These calculated values have been blurred a little, so none is exact

4H-SiC, Al_Si-N_C complex; approximate HSE06; neutral binding energy 3.75 eV